formula	space group	case	theory	γ_surf [J/m²]
Pd33Se4	P4/mmm	(201) face	ML-r2SCAN+rVV10	1.6